Hf(0001) on ZrO2-ended BaZrO3(001) (cubic perovskite structure) was studied in ML-r2SCAN+rVV10 (remark: this method failed a lab check), where its interface separation energy equals 1.9 J m⁻².

a film of Ni(001) on SrF2(111) was studied in ML-r2SCAN+rVV10 (remark: this method failed a lab check), where its interface separation energy equals 0.6 J m⁻².